Calculated results with some random noise added

* cubic diamond (C), As on C's site next to N on C's site: approximate HSE06 binding energy of the pair in charge state +1 0.38 eV
* bixbyite In2O3, N on O's site next to Si on In's site: approximate HSE06 (remark: the host may rearrange around N_O–Si_In(+2)) binding energy of the +2 complex 0.29 eV